{"formula": "Cs4Ba12La3PaAs14", "sg": "Cc", "xc": "ML-r²SCAN", "predicted E_g [eV]": 1.1}
{"formula": "Td-WTe2/monolayer MoTe2 contact", "xc": "ML-r2SCAN+rVV10", "work of adhesion W_adh for rigid separation [J/m²]": 0.3}
{"formula": "cubic ClPd2", "sg": "#227", "case": "(111) surface plane", "xc": "ML-RPBE", "DFT-RPBE adsorption energy E_ads of O [eV]": 1.9}
{"formula": "orthorhombic Y3Ni6Sn5", "sg": "#71", "xc": "ML-r²SCAN", "ħω_p (r²SCAN) [eV]": 3.1}
{"formula": "monoclinic Cs2CeCl8", "sg": "#12", "xc": "ML-HSE06", "predicted E_g [eV]": 2.8}
{"formula": "ZrZn/In2AsP (110) contact", "xc": "ML-r²SCAN", "areal energy density of the interface [J/m²]": -0.4}
{"formula": "amorphous Si69B15Mg16 oxynitride with 61% N", "xc": "ML-r2SCAN+rVV10", "remark": "a learned potential made the glass", "material density [g/cc]": 2.7}
{"formula": "tetragonal Ca3Zr2O7", "sg": "#139", "xc": "ML-r2SCANh", "optical dielectric constant": 3.8}
{"formula": "Bi2Se3 bilayer", "xc": "ML-r2SCAN+rVV10", "remark": "this method failed a lab check", "work of separation [J/m²]": 0.29}
{"formula": "tetragonal Fe7P", "sg": "#123", "xc": "ML-PBEsol", "electrical resistivity at 300 K [uOhm cm]": 39}
{"formula": "SrCoGe", "sg": "P4/nmm", "case": "Co and Sr on each other's sites, charge: 0", "xc": "ML-r²SCAN", "antisite pair formation energy (nearby sites) [eV]": 4.4}
{"formula": "MgFeCl4", "sg": "C2/c", "case": "neutral Cl vacancy, Cl-rich", "xc": "ML-r2SCAN+U", "E_f [eV]": 4.2}
{"formula": "TiSiTe bilayer", "xc": "ML-r2SCAN+rVV10", "remark": "this method failed a lab check", "work of separation [J/m²]": 0.46}
{"formula": "ZnGeN2", "sg": "I-42d", "case": "(110) surface", "xc": "ML-r²SCAN", "E_vac − E_VBM [eV]": 6.0}
{"formula": "tetragonal FePt (001)/TiO2 (110) [P42/mnm] stack", "xc": "ML-r2SCAN+rVV10 with HSE06 band edges", "remark": "this method failed a lab check", "barrier height Φ_Bn [eV]": 0.4}
{"formula": "BaTi6O12", "sg": "C2/m", "case": "(010) surface", "xc": "ML-r²SCAN", "surface formation energy [J/m²]": 0.9}
{"formula": "In0.125Al0.8125Ga0.0625As/Al0.5625Ga0.4375As on In0.9375Ga0.0625P(001)", "xc": "ML-HSE06 + SOC", "remark": "this method failed a lab check", "conduction band discontinuity ΔE_c (positive if higher in Al0.5625Ga0.4375As) [eV]": 0.0}
{"formula": "BiLuO3/LaAl0.5Sc0.5O3, strained to Ba0.5Sr0.5Zr0.75Sn0.25O3 (001)", "xc": "an ML model of a dielectric-dependent hybrid + SOC", "remark": "this method failed a lab check", "conduction band discontinuity ΔE_c (positive if higher in LaAl0.5Sc0.5O3) [eV]": 1.5}
{"formula": "hexagonal Ru", "sg": "#194", "case": "dilute solid solution of hafnium", "xc": "ML-r²SCAN", "heat of solution ΔH_sol from the pure element [eV]": -0.5}
{"formula": "Cu2Ca7O9", "sg": "P-1", "case": "(12-2) surface, from the bulk band edges", "xc": "ML-HSE06", "E_vac − E_VBM [eV]": 4.7}
{"formula": "rhombohedral Cd2AlCr3S8", "sg": "#166", "xc": "ML-r²SCAN", "effective mass of holes [m_0]": 2.8}
{"formula": "a-Ge25Si16Te48Se11", "xc": "ML-HSE06", "remark": "a learned potential made the glass", "predicted energy gap excluding band tails [eV]": 1.5}
{"formula": "triclinic C14Li18Br2I2N2", "sg": "#2", "xc": "ML-r2SCAN+rVV10", "electron effective mass [m_0]": 1.1}
{"formula": "In0.6875Ga0.3125As0.6875Sb0.3125/AlP0.125Sb0.875, strained to GaSb (110)", "xc": "ML-HSE06 + SOC", "remark": "this method failed a lab check", "conduction band discontinuity ΔE_c (positive if higher in AlP0.125Sb0.875) [eV]": 1.2}